According to ML-r2SCAN, amorphous Ba76Mo24 oxide (remark: a learned potential made the glass) has a DC dielectric constant of 15.